# Learned estimates of DFT results for possibly hypothetical materials (not simulated directly)

With ML-r2SCAN+rVV10, we obtain for amorphous Ga₅₇Ge₄₃ (remark: a learned potential made the glass) a gravimetric density of 5.56 g/cc.